crystal	space group	theory	result
tetragonal CsLi₁₂Na₃O₁₆Si₄	I4/m	ML-DFT-r2SCAN	electronic permittivity by r2SCAN 2.61
monoclinic Cs₈KSb₈YZr₃	C2	ML-DFT-r2SCAN	electronic permittivity 6.46
trigonal F₆MnNi₂	P-31m	ML-DFT-HSE06	electronic permittivity 2.42
K2ThF6	P-62m	ML-DFT-HSE06	electronic permittivity 2.19
Ra2LuSbO6	Fm-3m	ML-PBE0	electronic permittivity 3.89
rhombohedral GaO₃Sc	R-3c	ML-DFT-r2SCAN	electronic permittivity 4.34
trigonal Al₂B₂GeO₁₂Sr₂Ti	P-3	ML-DFT-r2SCAN	electronic permittivity 3.23
rhombohedral InTe₂Tl	R3m	ML-DFT-HSE06	electronic permittivity 10.8
monoclinic C₁₇H₁₈O₄S	P2₁	ML-r2SCAN and r2SCAN+rVV10	electronic permittivity 2.78
triclinic Mg₇NiO₁₆Si₄	P-1	ML-r2SCAN+U and HSE06	electronic permittivity 2.77
orthorhombic Mg₅O₇Zn₂	Pmmm	ML-DFT-r2SCAN	electronic permittivity 3.43
cubic BaF₃Li	Pm-3m	ML-DFT-r2SCAN	electronic permittivity by r2SCAN 2.47
cubic MnSe	F-43m	ML-DFT-HSE06	electronic permittivity 5.28
triclinic C₉H₉ClN₂O₂	P-1	ML-DFT-r2SCAN	electronic permittivity by r2SCAN 3.01
tetragonal Ge₄O₄S₅SiTe	P-4	ML-DFT-r2SCAN	electronic permittivity 3.82
cubic Ca₆HfO₈	Fm-3m	ML-DFT-r2SCAN	electronic permittivity 3.36
tetragonal O₆Ru₂Zr	P4₂/mnm	ML-DFT-r2SCAN	electronic permittivity by r2SCAN 10.2
hexagonal O₁₂Pb₄SnTi₃	P6₃/mcm	ML-DFT-HSE06	electronic permittivity 5.61
CuScP2Se6	Cm	ML-r2SCAN and r2SCAN+rVV10	electronic permittivity 7.70
monoclinic AsFMoO₄	C2/m	ML-DFT-HSE06	electronic permittivity 3.47
Al6In5Ga7Sb12P6	P-42m	ML-HSE06, on the structure from r2SCAN+rVV10	electronic permittivity in HSE06 11.4
LiLaSe2	R-3m	ML-r2SCAN and r2SCAN+rVV10	electronic permittivity 6.05
Ba2ZnSe3	Pnma	ML-DFT-r2SCAN	electronic permittivity by r2SCAN 5.57
triclinic Ba₁₆CuHf₃O₂₄	P-1	ML-DFT-HSE06	electronic permittivity 4.12
orthorhombic RbSe₂V	Pnma	ML-DFT-r2SCAN	electronic permittivity by r2SCAN 6.22
NaSe2O7	P-1	ML-r2SCAN and HSE06	electronic permittivity 2.44
Er3O4I	P-42m	ML-DFT-r2SCAN	electronic permittivity by r2SCAN 4.32
triclinic BeHgInPSe₂	P1	ML-DFT-r2SCAN	electronic permittivity by r2SCAN 8.6
YAg2AsO5	C2	ML-DFT-r2SCAN	electronic permittivity 4.27
tetragonal BeO₄Se	I-4	ML-DFT-r2SCAN	electronic permittivity 2.62
LiCrO2	R-3m	ML-DFT-HSE06	electronic permittivity 4.13
BaSrAg2Se2F2	P4mm	ML-DFT-r2SCAN	electronic permittivity 5.17